Formula & Method & Remark & Interface separation energy [J/m²] \\
\hline
Hf$_{2}$Si(101) grown on ZnSnSb$_{2}$(101) & ML-r2SCAN+rVV10 & this method failed a lab check & 2.15 \\